Estimated by a model fitted to DFT

Compound, Space group, Case, Theory, Remark, Result
rhombohedral yttrium oxyfluoride, "R3̄m, no. 166", "Asᵢ migration, rhombohedral, charge state -1", ML-predicted r²SCAN, -, migration barrier 1.2 eV
alpha-alumina, -, nearest-neighbor Li_Al–Ti_Al pair, ML-predicted HSE06, -, binding energy (positive if bound) for (Li_Al–Ti_Al)• formed from Li_Al× + Ti_Al• 0.5 eV
quartz-type germanium dioxide, -, nearest-neighbor Cᵢ–Hᵢ pair, estimated HSE06, shallow levels aren't counted, trap level Et − Ev (0/+1) 3.95 eV
zinc-blende InP, F-43m, vacancy of P next to interstitial Mn, ML-predicted HSE06, -, binding energy (positive if bound) for neutral pair from neutral constituents 1.65 eV
monoclinic HZO, "Pc, no. 7", "nearest-neighbor Ga_Hf–Ge_Hf pair, chemically ordered alloy", surrogate HSE06, -, binding energy (positive if bound) for (Ga_Hf–Ge_Hf)× formed from Ga_Hf× + Ge_Hf× 0.41 eV
β-Ga2O3, C2/m, Ba on Ga's site next to Be on Ga's site, estimated HSE06, shallow levels aren't counted, acceptor ionization energy (−1/0) 1.62 eV
low quartz (silica), -, nearest-neighbor Y_Si–Naᵢ pair, ML-estimated HSE06, shallow levels aren't counted, trap level Et − Ev (0/+1) 1.23 eV
h-boron nitride, -, nearest-neighbor Ba_B–P_N pair, ML-predicted HSE06, -, binding energy (positive if bound) for Fermi energy at the conduction band edge 0.41 eV
gallium nitride, -, "Hᵢ migration, charge state -1", ML-estimated r²SCAN, -, migration barrier 1.7 eV
hexagonal silicon carbide, "P6₃mc, no. 186", "vacancy-mediated chromium diffusion on the carbon sublattice, 4H, charge state +1", ML-estimated r²SCAN, -, migration barrier 5.19 eV
TaN, P-6m2, "Mn migration by the vacancy mechanism, WC-type, on N's site, paired with a vacancy of N", ML-r²SCAN, -, migration barrier 4.8 eV
anatase titanium dioxide, "I4₁/amd, no. 141", nearest-neighbor As_O–Ge_Ti pair, ML-estimated HSE06, shallow levels aren't counted, trap level Et − Ev (−1/+1) 2.5 eV
antiferrodistortive strontium titanate, -, nearest-neighbor K_Sr–Sr_Ti pair, estimated HSE06, shallow levels aren't counted, trap level Et − Ev (0/+1) 0.59 eV
2H-WSe2, P63/mmc, Li on W's site next to interstitial Li, ML-HSE06, shallow levels aren't counted, trap level Et − Ev (−2/−1) 0.61 eV
A-type lanthanum oxide, -, nearest-neighbor Mg_La–Si_La pair, ML-estimated HSE06, shallow levels aren't counted, trap level Et − Ev (0/+2) 0.83 eV
HfSiO4, I41/amd, "Ga migration by the interstitial mechanism, zircon-type, charge -1", estimated r²SCAN, -, migration barrier 0.52 eV